Surrogate-model predictions

With ML-HSE06, we obtain for a Ba-for-Si substitution complexed with an interstitial F atom in 4H-SiC (remark: shallow levels aren't counted) a double acceptor level (−2/−1) below Ec of 1.07 eV.
With ML-HSE06, we obtain for S on N's site next to interstitial C in wurtzite GaN [P63mc] a pairing energy for neutral pair from neutral constituents (energy cost of separating the pair) of 0.81 eV.
With estimated HSE06, we obtain for an In-for-Al substitution complexed with a Zn-for-Al substitution in corundum (Al2O3) a pairing energy for In_Al^{-2} + Zn_Al^{-1} → (In_Al-Zn_Al)^{-3} (energy cost of separating the pair) of -0.62 eV.
Calculations on an interstitial H atom complexed with an interstitial Li atom in monoclinic HfO2 with ML-HSE06 yield a pairing energy for neutral pair from neutral constituents (energy cost of separating the pair) of 3.36 eV.
Calculations on P on Zr's site next to a vacancy of Hf in HfZrO4 [Pc] (an ordered alloy) with ML-estimated HSE06 yield a pairing energy for P_Zr^{-3} + v_Hf^{-4} → (P_Zr-v_Hf)^{-7} (energy cost of separating the pair) of -0.92 eV.
Calculations on a Re-for-Al substitution complexed with a Sc-for-Al substitution in wurtzite AlN with estimated HSE06 yield a pairing energy for Re_Al^{0} + Sc_Al^{0} → (Re_Al-Sc_Al)^{0} (energy cost of separating the pair) of 0.27 eV.
With ML-HSE06, we obtain for a Ta-for-Si substitution complexed with a missing N atom in beta-Si3N4 a pairing energy for neutral pair from neutral constituents (energy cost of separating the pair) of 3.96 eV.
With ML-estimated HSE06, we obtain for a Mg-for-In substitution complexed with an interstitial Mn atom in c-In2O3 a pairing energy for Mg_In^{0} + Mn_i^{+3} → (Mg_In-Mn_i)^{+3} (energy cost of separating the pair) of 2.04 eV.
Calculations on a Cl-for-Sb substitution complexed with a Ta-for-Ga substitution in GaSb-I with surrogate HSE06 (remark: shallow levels aren't counted) yield a double donor level (+1/+2) above Ev of 0.33 eV.
With ML-HSE06, we obtain for a C-for-Ca substitution complexed with a W-for-Ca substitution in fluorite CaF2 a pairing energy for C_Ca^{+2} + W_Ca^{+2} → (C_Ca-W_Ca)^{+4} (energy cost of separating the pair) of -0.46 eV.
Calculations on an interstitial F atom complexed with an interstitial Mn atom in diamond cubic Si [Fd-3m] with ML-HSE06 (remark: shallow levels aren't counted) yield a double donor level (+1/+2) below Ec of 1.05 eV.
With estimated HSE06, we obtain for a Hf-for-Ga substitution complexed with an interstitial Mn atom in monoclinic Ga2O3 a pairing energy for neutral pair from neutral constituents (energy cost of separating the pair) of 0.02 eV.
Calculations on Ti migration by the vacancy mechanism in ZnTe [F-43m] (zinc-blende, on Zn's site, paired with a vacancy of Zn, charge -2) with ML-predicted r2SCAN yield a migration barrier of 1.47 eV.
With estimated HSE06, we obtain for an Al-for-Mg substitution complexed with interstitial Mg in B1 MgO a pairing energy for Fermi energy at the valence band edge (energy cost of separating the pair) of -0.74 eV.
With surrogate HSE06, we obtain for B on Si's site next to Mg on Si's site in HfSiO4 [I41/amd] a pairing energy for neutral pair from neutral constituents (energy cost of separating the pair) of 1.36 eV.
With surrogate HSE06, we obtain for an Al-for-Ga substitution complexed with a W-for-Ga substitution in zinc-blende GaAs (remark: shallow levels aren't counted) a triple donor level (+2/+3) above Ev of 0.16 eV.
Calculations on a Se-for-Ge substitution complexed with an interstitial vanadium atom in zinc-blende Si0.5Ge0.5 (ordered alloy structure) with ML-estimated HSE06 yield a pairing energy for neutral pair from neutral constituents (energy cost of separating the pair) of 1 eV.
With ML-estimated HSE06, we obtain for a vacancy of Zr next to a vacancy of Zr in monoclinic ZrO2 [P21/c] a pairing energy for v_Zr^{-4} + v_Zr^{0} → (v_Zr-v_Zr)^{-4} (energy cost of separating the pair) of 1.29 eV.
With estimated HSE06, we obtain for a B-for-Zn substitution complexed with a Na-for-Zn substitution in zinc-blende ZnSe a pairing energy for B_Zn^{+1} + Na_Zn^{-1} → (B_Zn-Na_Zn)^{0} (energy cost of separating the pair) of 0.66 eV.
Calculations on a C-for-Si substitution complexed with an interstitial Ni atom in orthorhombic Si2N2O [Cmc21] with surrogate HSE06 (remark: shallow levels aren't counted) yield a double acceptor level (−2/−1) above Ev of 5 eV.